# Learned estimates of DFT results for real and hypothetical materials

crystal, symmetry, method, ε_2^inter(0.75 eV)
hexagonal potassium lanthanum manganese telluride (KLa₅MnTe₁₀), P6₃mc, ML-r2SCAN+rVV10, 4.97